Predictions of a model fitted to DFT for real and hypothetical materials (not simulated directly).

Within ML-DFT-HSE06, the N self-interstitial in YAl$_{2}$Ga$_{7}$N$_{10}$ (space group R3m, no. 160) (remark: further charges may be stable) is found to have a transition level below conduction band (0/-1) of 0.9 eV.